Properties predicted by machine learning for known or invented materials (not simulated directly):

Task: estimate the ML-HSE06+SOC result for In0.3125Ga0.6875As/In0.4375Al0.3125Ga0.25P on GaAs(001) (remark: this method failed a lab check).
Answer: hole barrier from the first layer into the second layer 0.78 eV

Q: What does ML-r2SCAN with HSE06 band edges give for hydrogen in an interstitial position in rhombohedral B$_6$CaO$_{18}$Sr$_6$Zr in #148 (under the most favorable growth conditions for the defect) (remark: further charges may be stable)?
A: The E$_{form}$ (E$_F$ at midgap) is 1.32 eV.

Q: What does ML-r²SCAN give for As in Cu at 650 K?
A: The free energy change per solute atom on segregation from the bulk to grain boundaries is -0.60 eV.

Q: What does ML-HSE give for orthorhombic BiGdTe$_3$ in #42?
A: The predicted energy band gap is 1.28 eV.